Task: estimate the ML-r2SCAN+rVV10 result for Cmc21 Gd3GaO6(110) on Im-3m Mo(100), fit 2 (remark: this method failed a lab check).
Answer: ideal work of separation (W_sep) 2.05 J/m²

Task: estimate the ML-r2SCAN+rVV10 result for SrTiO3 (110)/InSbS3 (001) (remark: this method failed a lab check).
Answer: ideal work of separation (W_sep) 0.46 J/m²

Q: What does ML-r2SCAN+rVV10 give for BaCu2Se2 (101)/CaF2 (111), coincidence cell 2 (remark: this method failed a lab check)?
A: The ideal work of separation (W_sep) is 0.46 J/m².

Q: What does ML-r2SCAN+rVV10 give for Na (111)/Tm2O2S (0001) (remark: this method failed a lab check)?
A: The ideal work of separation (W_sep) is 0.35 J/m².

Task: estimate the ML-r2SCAN+rVV10 result for Bi2GeTe4 (0001)/VP (10-10) (remark: this method failed a lab check).
Answer: ideal work of separation (W_sep) 0.49 J/m²

Task: estimate the ML-r2SCAN+rVV10 result for Pm-3m HoMg(100) on C2/m Nb2Se(001) (remark: this method failed a lab check).
Answer: ideal work of separation (W_sep) 2.06 J/m²

Task: estimate the ML-r2SCAN+rVV10 result for CoPt (100)/TaB (111) (remark: this method failed a lab check).
Answer: ideal work of separation (W_sep) 4.94 J/m²

Q: What does ML-r2SCAN+rVV10 give for CdF2 (111)/ZrN (100) (remark: this method failed a lab check)?
A: The ideal work of separation (W_sep) is 2.00 J/m².